Estimated by a model fitted to DFT

Formula; Theory; Remark; Work of separation [J/m²]
P4/mmm FePt(001) on P63/mmc Be(0001); estimated r2SCAN+rVV10; -; 4.5
CuZn (110) in contact with scandium phosphate (100); estimated r2SCAN+rVV10; this method failed a lab check: a work of adhesion's change between two substrates; 0.6
La(111) on MoO2(100) (tugarinovite structure); estimated r2SCAN+rVV10; this method has passed no lab check, and failed one on pairs that react; 2.6
ditungsten carbide (111) (Pbcn)/SmRh (100) (Pm-3m); estimated r2SCAN+rVV10; -; 4.6
P6/mmm NbAu2(10-11) on P4/nmm LaOBr(001); estimated r2SCAN+rVV10; this method failed a lab check: work of separation; 0.6
F-43m CdTe(110) on F-43m BN(100); estimated r2SCAN+rVV10; -; 0.6
Pm-3m RuAl(100) on F-43m InSb(110); estimated r2SCAN+rVV10; this method failed a lab check: work of separation; 3.1
ditungsten boride (101) (I4/mcm)/cobalt aluminide (100) (Pm-3m); estimated r2SCAN+rVV10; -; 6.5
Fd-3m Gd2Sn2O7(110) on Cmcm NaAlF4(010); estimated r2SCAN+rVV10; -; 0.8
Fe3Al2Si4 (010) (Cmcm)/actinium dihydride (111) (Fm-3m); estimated r2SCAN+rVV10; -; 1.9
Fm-3m PrH2(110) on R-3m LiPb(11-20); estimated r2SCAN+rVV10; -; 0.9
P-6m2 WC(10-10) on C2/m Ni3Sn4(001); estimated r2SCAN+rVV10; -; 3
MgAu (110) (Pm-3m)/ditantalum silicide (211) (I4/mcm); estimated r2SCAN+rVV10; -; 2.5
barium fluoride (111) (Fm-3m)/Rb2Se3 (110) (Cmc21); estimated r2SCAN+rVV10; -; 0.3
nickel (001) in contact with indium tantalate (−111); estimated r2SCAN+rVV10; this method failed a lab check: a work of adhesion's change between two substrates; 1.8
magnesium (0001) (P63/mmc)/PtTe (0001) (R-3m); estimated r2SCAN+rVV10; -; 0.9
palladium monotelluride (10-11) (P63/mmc)/lead chloride (001) (Pnma); estimated r2SCAN+rVV10; this method failed a lab check: work of separation; 0.4
terbium vanadate (100) (I41/amd)/barium hexafluorostannate (11-20) (R-3); estimated r2SCAN+rVV10; -; 0.6
chromium (110) in contact with scandium nitride (001); estimated r2SCAN+rVV10; this method failed its lab check; 2
I4/mmm Gd2BiO2(101) on R-3m KLuS2(0001); estimated r2SCAN+rVV10; this method failed a lab check: work of separation; 0.9
Ru2Si (001) (Pnma)/niobium (111) (Im-3m); estimated r2SCAN+rVV10; -; 5.3
strontium (0001) (P63/mmc)/BaAgSb (0001) (P63/mmc); estimated r2SCAN+rVV10; this method failed a lab check: work of separation; 0.8
GeAsSe (001) (Pnna)/AgYTe2 (001) (P-421m); estimated r2SCAN+rVV10; -; 0.3
barium calcium tungstate (110) (I4/m)/germanium dioxide (110) (P42/mnm); estimated r2SCAN+rVV10; -; 1.5
protactinium (110) (I4/mmm)/ZrW2 (110) (Fd-3m); estimated r2SCAN+rVV10; -; 4.5
chrome carbide (001) (Pnma)/LaRh2 (100) (Fd-3m); estimated r2SCAN+rVV10; -; 3.9
tantalum monoboride (001) (Cmcm)/tantalum nitride (11-20) (P-6m2); estimated r2SCAN+rVV10; -; 3.8
hafnium oxide (100) (P42/nmc)/germanium dioxide (10-11) (P3121); estimated r2SCAN+rVV10; -; 2.4
HoMg (110) (Pm-3m)/NaScO2 (10-14) (R-3m); estimated r2SCAN+rVV10; this method failed a lab check: work of separation; 1.1
niobium (100) (Im-3m)/YGe (001) (Cmcm); estimated r2SCAN+rVV10; -; 2.5
RbYS2 (0001) (R-3m)/magnesium antimonide (0001) (P-3m1); estimated r2SCAN+rVV10; -; 0.7
nickel germanide (101) (Pnma)/Pt3Te4 (0001) (R-3m); estimated r2SCAN+rVV10; -; 1.4